Predictions of a model fitted to DFT for real and hypothetical materials (not calculations)

SiPdTe5 (Cmcm), neutral Te vacancy
functional: ML-r2SCAN+rVV10
change in total cell magnetization due to one vacancy: -0.003 Bohr magnetons

monoclinic Nb$_{4}$Ca$_{4}$Ba$_{7}$RbO$_{24}$ (#9), neutral V$_{O}$ defect
functional: ML-DFT (r2SCAN)
change in total cell magnetization due to one vacancy: -0.123 Bohr magnetons

rhombohedral LiBTi$_{2}$O$_{6}$ (#146), neutral V$_{O}$ defect
functional: ML-DFT (r2SCAN)
change in total cell magnetization due to one vacancy: 0.009 Bohr magnetons

orthorhombic Hf$_{4}$N (#64), neutral V$_{N}$ defect
functional: ML-DFT (r2SCAN)
change in total cell magnetization due to one vacancy: 0.001 Bohr magnetons

monoclinic CuAs$_{2}$ (#14), neutral V$_{Cu}$ defect
functional: ML-DFT (r2SCAN)
change in total cell magnetization due to one vacancy: 0.001 Bohr magnetons

cubic ordered Mg$_{0.25}$Cd$_{0.75}$ (#221), neutral V$_{Cd}$ defect
functional: ML-DFT (r2SCAN)
change in total cell magnetization due to one vacancy: 0.002 Bohr magnetons

rhombohedral CdHgRb$_{4}$Te$_{2}$ (#166), neutral V$_{Te}$ defect
functional: ML-r2SCAN+rVV10
change in total cell magnetization due to one vacancy: -0.001 Bohr magnetons

orthorhombic Ni$_{2}$SrO$_{9}$ (#38), neutral V$_{Ni}$ defect
functional: ML-DFT (r2SCAN)
change in total cell magnetization due to one vacancy: 1.111 Bohr magnetons

cubic Sn$_{27}$Sc$_{27}$V$_{26}$ (#216), neutral v$_{Sn}$ defect
functional: ML-DFT (r2SCAN)
change in total cell magnetization due to one vacancy: 0.264 Bohr magnetons

cubic Fe$_{4}$Ca$_{3}$Si$_{4}$ (#217), neutral V$_{Si}$ defect
functional: ML-DFT (r2SCAN)
change in total cell magnetization due to one vacancy: 0.408 Bohr magnetons

orthorhombic SnAg$_{2}$Po$_{2}$Se (#36), neutral V$_{Se}$ defect
functional: ML-r2SCAN+rVV10
change in total cell magnetization due to one vacancy: -0.001 Bohr magnetons

monoclinic CrSeS (#12), neutral V$_{Cr}$ defect
functional: ML-DFT (r2SCAN)
change in total cell magnetization due to one vacancy: -3.035 Bohr magnetons